YCrAl4 in Cmcm, (150) facet by ML-r²SCAN => WF 3.97 eV
Ca6Si3Bi3H7 in P-4 by ML-r²SCAN => ε∞ (r2SCAN) 10.7
YZnSnPb2 in I4mm by ML-r²SCAN => shear elastic modulus 16.6 GPa
NaCaCdAlS4 in Pc by ML-r²SCAN => high-frequency relative permittivity 4.09
monolayer MoTe2 on In(001) by ML-r2SCAN+rVV10 with HSE06 band edges (remark: this method failed a lab check) => barrier height ΦBn 0.46 eV
GaAs0.4375P0.5625/In0.8125Ga0.1875P on Al0.5625Ga0.4375P(110) by ML-HSE06 + spin-orbit coupling (remark: this method failed a lab check) => valence band offset Ev(first layer) − Ev(second layer) -0.08 eV
Ru-doped Al at 500 K by ML-r²SCAN => free energy of grain boundary segregation -0.48 eV
KNiGa2(PO4)3·2H2O in C2/c by ML-r2SCAN+U => formation energy from the elements -2.09 eV per atom
amorphous silicon aluminum magnesium oxide (Al/(Si+Al+Mg) = 0.37, Mg/(Si+Al+Mg) = 0.2) by an ML model of a learned potential => density 2.56 g/cc
amorphous silicon barium lanthanum oxide (Ba/(Si+Ba+La) = 0.33, La/(Si+Ba+La) = 0.32) by ML-r2SCAN with HSE06's shift (remark: a learned potential made the glass; this method failed a lab check) => estimated optical band gap Eg from the Tauc plot 5.57 eV
amorphous Ga–Sb–Se–S (6 at.% Ga, 4 at.% Sb, 81 at.% Se and 9 at.% S) by ML-r2SCAN+D3 (remark: a learned potential made the glass) => estimated energy gap excluding band tails 1.39 eV
SiC in P63mc, point defect Al_Si by an ML model of the study of a defect (r2SCAN, against HSE06's band edges) (remark: further charges may be stable) => mid-gap defect formation energy in the most favourable chemical-potential limit 0.67 eV